LaNbO₆Ti (Pmma, No. 51) by ML-r²SCAN → bulk modulus 158 GPa